CaHf<sub>8</sub>Sn<sub>3</sub>N<sub>5</sub> [P-31m]
functional: ML-PBEsol with spin–orbit coupling
electron-phonon resistivity at 300 K: 33.5 uOhm cm

R-3m CaCN2(01-12) on R-3m Ba3P2O8(01-15)
functional: ML-r2SCAN+rVV10
remark: this method failed a lab check
work of separation (WoS): 0.89 J m⁻²